| compound | symmetry | case | functional | remark | result |
|---|---|---|---|---|---|
| Y2VIr4Ge3 | P-4m2 | - | ML-r2SCAN meta-GGA | - | phonon free energy at 50 K 29 meV atom⁻¹ |
| Mg2Sc2AsPd2Pt4 | Amm2 | - | ML-r2SCAN meta-GGA | - | spectral width of the indefinite-permittivity range 0.00 eV |
| Bi2Si2O7 | C2/m, monoclinic | tin replacing bismuth | ML-r2SCAN with HSE06 band edges | further charges may be stable | acceptor level (0/−) below Ec 1.3 eV |
| gallium fluoride (GaF4) | P2_1/c, monoclinic | - | ML-r2SCAN+rVV10 | - | conduction-band effective mass along c 5 m_0 |
| ZnMgGe2As4 | I-4, tetragonal | - | ML-r2SCAN meta-GGA | - | Fröhlich coupling constant α for holes 0.13 |
| Sr4Ca3 intermetallic | Immm, orthorhombic | - | ML-r2SCAN meta-GGA | - | absorptive part ε2 of the complex permittivity for 633 nm light 4 |
| MnZrPtGa | I-4m2 | - | ML-r2SCAN meta-GGA | - | volume scaling exponent of the magnetic moment 0.7 |
| Cu(110) (Fm-3m) on ZnPdF6(01-12) (R-3) | - | - | ML-r2SCAN+rVV10 | - | shortest interfacial contact distance 1.9 angstrom |